At the ML-r2SCAN+rVV10 level, the Ca(001)/Re-terminated ReB2(0001) (rhenium diboride type) interface (remark: this method failed a lab check) shows a W_sep of 2.06 J m-2.
According to ML-r2SCAN+rVV10, the Ni(001)/W-terminated W2B(001) (CuAl2 type) interface (remark: this method failed a lab check) has a W_sep of 5.75 J m-2.